Q: What does ML-r2SCAN meta-GGA give for Sr4IrGa in C2/c?
A: The plasma frequency is 1.94 eV.

Task: estimate the ML-DD-RSH-CAM result for an O vacancy in TiNb3O6 in R-3 (remark: further charges may be stable).
Answer: transition level above valence band (0/-1) 1.29 eV

Task: estimate the ML-HSE06 hybrid DFT result for a Pb2SeS(10-17) slab in R-3m (from the bulk band edges).
Answer: ionization potential 4.49 eV

Task: estimate the ML-r2SCAN meta-GGA result for amorphous 48.1Nb2O5–51.9SrO (mol%) (remark: a learned potential made the glass).
Answer: static dielectric constant 17.4